Estimates from a network trained on simulations.

ML-r²SCAN+U predicts that SrInWO4 in C2/m has an electron effective mass of 0.58 m_0. ML-DFT (r2SCAN) gives F₁₀HPSr₂ in P1̄ an electron effective mass of 0.64 m_0. ML-r²SCAN+rVV10 predicts that CsHSe₃Si in C2/m has an electron effective mass of 0.57 m_0. ML-DFT (r2SCAN) predicts that strontium tetrahydroborate in Pbcn has an electron effective mass of 0.89 m_0. ML-r²SCAN+U predicts that Cr₈F₄₈Mo₇Ti in R3̄ has an electron effective mass of 11.5 m_0. ML-r²SCAN+rVV10 predicts that RbCs2AlP2 in Ibam has an electron effective mass of 0.32 m_0. ML-r²SCAN+rVV10 predicts that AgCaS₃Y in P2₁/m has an electron effective mass of 0.51 m_0. ML-DFT (r2SCAN) predicts that Ca₂O₆ScTa in P1̄ has an electron effective mass of 0.91 m_0. ML-DFT (r2SCAN) predicts that Ag₂AsF₅O in P3m1 has an electron effective mass of 0.55 m_0. ML-DFT (r2SCAN) predicts that La4Sb2O9 in P1 has an electron effective mass of 1.58 m_0. ML-r²SCAN, over all directions predicts that GeSnTe₂ in Pmn2₁ has an electron effective mass of 0.242 m_0. ML-r²SCAN+rVV10 predicts that BaHgS₄Sn in Ama2 has an electron effective mass of 0.43 m_0. ML-DFT (r2SCAN) predicts that Sr3HfO5 in Pnma has an electron effective mass of 0.60 m_0. ML-DFT (r2SCAN) predicts that Rb2Sn(OH)6 in R-3 has an electron effective mass of 0.45 m_0. ML-DFT (r2SCAN) gives GePb2O4 in P42/mbc an electron effective mass of 0.47 m_0. ML-r²SCAN+U predicts that CuF₆Li₃ in Ia3̄ has an electron effective mass of 15.8 m_0. ML-r²SCAN+rVV10 predicts that Cl₄NbO in C2/c has an electron effective mass of 8.7 m_0. ML-r²SCAN+rVV10 gives FGe₁₀H₅N₂ in P1̄ an electron effective mass of 0.43 m_0. ML-DFT (r2SCAN) gives Cr2Cu2SnS6 in Cmce an electron effective mass of 1.02 m_0. ML-r²SCAN+rVV10 predicts that AsCrSe₃ in C2/m has an electron effective mass of 0.59 m_0. ML-DFT (r2SCAN) predicts that LiSbTeO6 in P-31c has an electron effective mass of 0.46 m_0. ML-DFT (r2SCAN) gives Cl₂Cu₅O₈Se₂ in P2₁/c an electron effective mass of 8.2 m_0. ML-r²SCAN+rVV10 predicts that S₄SnSr₃ in Pmmm has an electron effective mass of 0.263 m_0. ML-r²SCAN+rVV10 gives Cl₂CoF₆Sb₂Sr in Pnma an electron effective mass of 13.5 m_0.